Surrogate-model predictions

ML-predicted r2SCAN+rVV10 gives R-3m RbHoS2(10-14) on I-42d AgInSe2(110) an ideal work of separation of 0.51 J/m².

ML-predicted r2SCAN+rVV10 gives tetragonal CuAlSe₂(110) on monoclinic Cu₂SiSe₃(010) an ideal work of separation of 1.2 J/m².

ML-predicted r2SCAN+rVV10 predicts that the Ca(111)–Li₃PO₄(010) interface (remark: this method failed a lab check: a work of adhesion's change between two substrates) has an ideal work of separation of 0.59 J/m².

ML-predicted r2SCAN+rVV10 gives fcc Co(111) on trigonal AlPO₄(0001) (remark: this method failed a lab check: work of separation) an ideal work of separation of 1.48 J/m².

ML-predicted r2SCAN+rVV10 gives bcc Li(110) on cubic LaMg₂(110) an ideal work of separation of 1.28 J/m².

ML-predicted r2SCAN+rVV10 gives Cmcm TlI(010) on Fm-3m Mg2Sn(110) an ideal work of separation of 0.55 J/m².

ML-predicted r2SCAN+rVV10 gives P6/mmm YGa2(11-20) on Fd-3m YNi2(110) an ideal work of separation of 3.03 J/m².

ML-predicted r2SCAN+rVV10 gives cubic MnS(100) on trigonal SrMg₂N₂(101̄1) an ideal work of separation of 1.02 J/m².

ML-predicted r2SCAN+rVV10 predicts that trigonal Sb₂Te(0001) on orthorhombic SiS₂(100) (remark: this method failed a lab check: work of separation) has an ideal work of separation of 0.17 J/m².

ML-predicted r2SCAN+rVV10 predicts that Zr(0001) on TiO2-ended BaTiO3(001) (cubic perovskite structure) (remark: this method failed a lab check: a work of adhesion's change between two substrates) has an ideal work of separation of 3.29 J/m².

ML-predicted r2SCAN+rVV10 predicts that P63/mmc Ti2InN(0001) on Pnma NiGe(001) has an ideal work of separation of 3.96 J/m².

ML-predicted r2SCAN+rVV10 gives Cmcm CaTi2O4(021) on Im-3m Nb(100) an ideal work of separation of 3.28 J/m².